Surrogate-model predictions

tetragonal NbAs(001) deposited on TaN(10-10) [P-62m] | ML-r2SCAN+rVV10 | work of separation 4.19 J/m²
Fddd TiSi2(001) on Pnma SrCaSi(001) | ML-r2SCAN+rVV10 (remark: this method failed a lab check: work of separation) | work of separation 1.61 J/m²
trigonal MgI<sub>2</sub>(0001) deposited on cubic AlSb(111)B | ML-r2SCAN+rVV10 | work of separation 0.2 J/m²
P31c Si3N4(10-10) on Pnma PrScO3(001) | ML-r2SCAN+rVV10 | work of separation 3.03 J/m²
hexagonal BaAgP(10-10) deposited on cubic CaTe(100) | ML-r2SCAN+rVV10 | work of separation 0.73 J/m²
rhombohedral NiS(10-11) deposited on orthorhombic Pd<sub>2</sub>B(010) | ML-r2SCAN+rVV10 | work of separation 1.73 J/m²
orthorhombic Ag<sub>2</sub>SeO<sub>4</sub>(111) deposited on InSe(0001) [P6<sub>3</sub>/mmc] | ML-r2SCAN+rVV10 | work of separation 0.42 J/m²
trigonal TiTe<sub>2</sub>(0001) deposited on cubic AlP(111)B | ML-r2SCAN+rVV10 (remark: this method failed a lab check: work of separation) | work of separation 0.24 J/m²
P63/mmc Re(10-11) on Cmcm NbB(001) | ML-r2SCAN+rVV10 | work of separation 5.7 J/m²
cubic LaMg(100) deposited on AlB2-type YbSi<sub>2</sub>(11-21) | ML-r2SCAN+rVV10 | work of separation 2.51 J/m²
tetragonal Y<sub>2</sub>BiO<sub>2</sub>(103) deposited on tetragonal CaO<sub>2</sub>(001) | ML-r2SCAN+rVV10 (remark: this method failed a lab check: work of separation) | work of separation 1.58 J/m²
cubic NaBr(100) deposited on orthorhombic Na<sub>2</sub>PtO<sub>2</sub>(010) | ML-r2SCAN+rVV10 | work of separation 0.56 J/m²
CsCl-type YAg(110) deposited on cubic Cu<sub>3</sub>Au(111) | ML-r2SCAN+rVV10 | work of separation 2.73 J/m²
tetragonal TaMoN(001) deposited on orthorhombic Cu<sub>2</sub>GeTe<sub>3</sub>(101) | ML-r2SCAN+rVV10 | work of separation 1.19 J/m²
spinel ZnCr<sub>2</sub>O<sub>4</sub>(100) deposited on tetragonal AlInP<sub>2</sub>(001) [zincblende (100)] | ML-r2SCAN+rVV10 | work of separation 2.19 J/m²
L12 ScRh<sub>3</sub>(110) deposited on orthorhombic YGe<sub>3</sub>(021) | ML-r2SCAN+rVV10 | work of separation 3.99 J/m²
cubic PdCu<sub>3</sub>(100) deposited on orthorhombic HfSi<sub>2</sub>(010) | ML-r2SCAN+rVV10 | work of separation 4.39 J/m²
trigonal Ta<sub>2</sub>C(01-11) deposited on cubic NdSe(100) | ML-r2SCAN+rVV10 | work of separation 1.9 J/m²
I4/mmm HfH2(101) on I4/mmm TiAl3(112) | ML-r2SCAN+rVV10 | work of separation 2.55 J/m²
orthorhombic SrHfO<sub>3</sub>(010) deposited on cubic BaSnO<sub>3</sub>(100) | ML-r2SCAN+rVV10 | work of separation 3.13 J/m²
tetragonal InGaP<sub>2</sub>(001) [zincblende (100)] deposited on cubic SrSe(100) | ML-r2SCAN+rVV10 | work of separation 0.56 J/m²
tetragonal YSi<sub>2</sub>(101) deposited on orthorhombic BaPd(111) | ML-r2SCAN+rVV10 | work of separation 1.91 J/m²
CsCl-type YAg(110) deposited on hexagonal AuSn(10-11) | ML-r2SCAN+rVV10 | work of separation 2.31 J/m²
P42/nmc HfO2(100) on Pa-3 PtAs2(110) | ML-r2SCAN+rVV10 | work of separation 1.01 J/m²